Machine-learning estimates, not calculations

formula & space group & system & functional & result \\
\hline
zinc-blende SiGe & F-43m & complex of a Mg atom occupying a Si site and a Na_i interstitial, an ordered alloy & ML-HSE06 & binding energy associated with Mg_Si(-2) + Na_i(+1) → Mg_Si–Na_i(-1) 0.87 eV \\
wurtzite AlN & P63mc & Co at an interstitial site with one Fe atom in place of a host Al atom as its nearest neighbour & ML-predicted HSE06 & E_B (neutral) 2.47 eV \\
HfZrO4 & Pc & Re substituting for Zr and Mg substituting for Hf on neighbouring sites, an ordered alloy & surrogate HSE06 & neutral binding energy 5.18 eV \\
quartz-type GeO2 & - & Sn on Ge's site next to Sn on Ge's site & ML-HSE06 & pair binding energy for a Fermi level at the conduction band's bottom -0.1 eV \\
diamond cubic Si & - & H atom at an interstitial site beside a Fe atom at an interstitial site & surrogate HSE06 & charge-neutral pair binding energy 1.61 eV \\
4H-SiC & P63mc & 1NN complex of the Pd-on-Si substitution with Te at a site normally held by Si & estimated HSE06 & fixed-charge binding energy (q = +1) 0.91 eV \\
monoclinic HfO2 & - & nearest-neighbor pair of Si replacing a Hf atom and As substituting for O & ML-predicted HSE06 & energy gain upon As_O(+7) + Si_Hf(0) → As_O–Si_Hf(+7) 2.82 eV \\
zinc-blende ZnSe & F-43m & interstitial Ni atom and C on the Se sublattice side by side & surrogate HSE06 & pair binding energy (C_Se(-1) + Ni_i(+1) → C_Se–Ni_i(0)) 1.79 eV \\
bulk 2H-MoS2 & - & Ga on Mo's site next to Ta on Mo's site & ML-predicted HSE06 & complex binding energy for total charge -1 0.1 eV \\
rock-salt MgO & - & one Cu atom in an interstitial position as a nearest neighbour of the Na-on-Mg substitution & surrogate HSE06 & binding energy (positive if they attract) (Na_Mg(-1) + Cu_i(+2) → Na_Mg–Cu_i(+1)) 1.07 eV \\
theta-Al2O3 & - & W on Al's site next to interstitial Co & ML-estimated HSE06 & fixed-charge binding energy for W_Al(0) + Co_i(0) → W_Al–Co_i(0) 1.27 eV \\
monoclinic ZrO2 & P21/c & complex of the La_Zr substitutional defect and one Ba atom in place of a host Zr atom at nearest-neighbour separation & ML-predicted HSE06 & complex binding energy, Ba_Zr(+1) + La_Zr(0) → Ba_Zr–La_Zr(+1) 0.44 eV \\
wurtzite GaN & P63mc & P substituting for N next to Se at a N site & ML-predicted HSE06 & binding energy (positive if they attract) (Fermi level at mid-gap) -0.02 eV \\
rutile TiO2 & P42/mnm & first-neighbour pair formed by a single Li atom replacing Ti and Ga at a site normally held by Ti & estimated HSE06 & association energy for Ga_Ti(0) + Li_Ti(-1) → Ga_Ti–Li_Ti(-1) 0.45 eV \\
beta-Si3N4 & - & one B atom in place of a host Si atom next to In on the Si sublattice & estimated HSE06 & binding energy for E_F pinned at the conduction band's bottom -0.38 eV \\
zinc-blende ZnTe & - & substitutional Br on the Te site in the first coordination shell of substitutional P on the Te site & estimated HSE06 & binding energy (positive if they attract) (Fermi level at mid-gap) 0.4 eV \\